Machine-learning estimates, not calculations

- β-Ga2O3, gallium-site boron adjacent to oxygen-site sulfur: ML-estimated HSE06 (remark: shallow levels aren't counted) trap level Et − Ev (+4/+2) 1.43 eV
- zinc-blende GaAs [F-43m], gallium-site titanium adjacent to a gallium-site vacancy: estimated HSE06 (remark: shallow levels aren't counted) trap level Et − Ev (−1/−2) 0.57 eV
- 2H-MoS2 [P6_3/mmc], molybdenum-site boron adjacent to sulfur-site fluorine: ML-estimated HSE06 complex binding energy (B_Mo′ + F_S• ⇌ (B_Mo-F_S)×, positive means attraction) 1.3 eV
- w-AlN, aluminum-site cadmium adjacent to aluminum-site manganese: ML-predicted HSE06 (remark: shallow levels aren't counted) trap level Et − Ev (−1/−2) 3.06 eV